Estimated by a model fitted to DFT

formula & functional & remark & ideal work of separation [J/m²] \\
\hline
orthorhombic Bi2SiO5(100) on top of cubic CdF2(110) & ML-estimated r²SCAN+rVV10 & - & 1.26 \\
cubic BP(100) on top of trirutile ZnSb2O6(100) & ML-estimated r²SCAN+rVV10 & - & 3.5 \\
cubic LaCd(110) on top of cubic GaAs(100) & ML-estimated r²SCAN+rVV10 & this method failed a lab check: work of separation & 2.05 \\
zinc-blende BN(110) on top of orthorhombic PtF4(110) & ML-estimated r²SCAN+rVV10 & - & 0.88 \\
I4/mmm Y2BiO2(001) on P-6m2 ZrTe(11-20) & ML-estimated r²SCAN+rVV10 & - & 1.58 \\
body-centered cubic V(100) on top of cubic GaSb(100) & ML-estimated r²SCAN+rVV10 & this method failed a lab check: work of separation & 3.13 \\
R-3c Ga2O3(0001) on P42/nmc ZrO2(001) & ML-estimated r²SCAN+rVV10 & - & 1.17 \\
body-centered cubic Na(100) on top of tetragonal TiGa3(001) & ML-estimated r²SCAN+rVV10 & - & 1.02 \\